Machine-learning estimates, not calculations

formula, symmetry, system, functional, remark, transition level below conduction band (0/-1) [eV]
monoclinic HfO₂, P2₁/c, (W_Hf + Ti_Hf) complex, ML-predicted HSE06, shallow levels aren't counted, 1.88